Estimates, from a fitted model

Columns: ML-estimated static relative permittivity; ML-estimated band gap energy [eV]; ML-estimated coefficient of thermal conductivity [W/(m K)]; ML-estimated ΔH_f [eV/atom]; ML-estimated H_V [GPa]
Ba6Gd3Dy3Ta4O25: 28.6 4.5 1.75 -3.5 6.9
SmPSe4: 11.5 1.9 1.38 -1.0 1.92
Sr2TaBiS6: 45.2 1.3 0.62 -1.4 2.08
Ge0.79Si0.21O2: 6.7 5.6 6.5 -2.2 9.1
RbErNb2O7: 39.2 3.7 1.16 -3.1 6.2
TbTiVO6: 18.4 2.8 3.15 -3.2 6.6
Sr5Ta3.2Nb0.8O15: 33.5 4.2 1.49 -3.3 7.5
Zn2LaNbO6: 27.2 3.5 1.79 -2.7 7.2
BiAsF8: 10.1 5.2 0.88 -2.3 1.64
Ba2CdGe2O7: 9.5 4.4 2.08 -2.4 4.98
MgBi2TePt3O13: 16.8 1.8 3.34 -1.2 7.5
LiBrO3: 6.6 5.7 1.43 -0.74 2.56
BaW0.79S0.21O4: 10.3 4.4 2.27 -2.7 3.03
Li3CrN4: 11.1 1.7 6.3 -0.56 5.3
Fe1.69Cr0.31O3 (space group R-3c): 20.4 1.9 7.8 -1.8 9.4
orthorhombic YTiNbO6 (space group Pbcn): 24.9 3.6 2.62 -3.4 7.5